Machine-learning estimates for possibly hypothetical materials

intermetallic Ca3In (No. 139) | ML-r²SCAN | states at the Fermi level: 0.525 per eV per atom
Ta4AsSiN2 (No. 187) | ML-r²SCAN | states at the Fermi level: 0.343 per eV per atom
Y3SiTeAsSe (No. 82) | ML-r²SCAN+rVV10 | states at the Fermi level: 0.208 per eV per atom
niobium rhodium silicide Nb2Rh3Si (No. 194) | ML-r²SCAN | states at the Fermi level: 0.706 per eV per atom
titanium niobium silicide Ti2NbSi6 (No. 180) | ML-r²SCAN | states at the Fermi level: 0.313 per eV per atom
intermetallic Ba2SrPd4Bi3 (No. 115) | ML-r²SCAN+rVV10 | states at the Fermi level: 0.477 per eV per atom
scandium indium germanide ScIn23Ge11 (No. 160) | ML-r²SCAN | states at the Fermi level: 0.345 per eV per atom
intermetallic CrSn2 (No. 62) | ML-r²SCAN | states at the Fermi level: 0.432 per eV per atom
copper cobalt tin oxide CuCo3Sn2O8 (No. 216) | ML-r²SCAN | states at the Fermi level: 0.084 per eV per atom
calcium iridium boride CaIrB (No. 187) | ML-r²SCAN | states at the Fermi level: 0.375 per eV per atom
intermetallic Ba2Pd6AgGa (No. 166) | ML-r²SCAN | states at the Fermi level: 0.159 per eV per atom
iridium hafnium silicide Ir2HfSi (No. 139) | ML-r²SCAN | states at the Fermi level: 0.178 per eV per atom
zirconium titanium palladium nitride ZrTi2PdN6 (No. 115) | ML-r²SCAN | states at the Fermi level: 0.181 per eV per atom
Ca2Sn4InBi3 (P-4m2) | ML-r²SCAN | states at the Fermi level: 0.394 per eV per atom
intermetallic BaBi4 (No. 15) | ML-r²SCAN+rVV10 | states at the Fermi level: 0.433 per eV per atom
intermetallic Ca2Ir3Bi5 (No. 15) | ML-r²SCAN | states at the Fermi level: 0.424 per eV per atom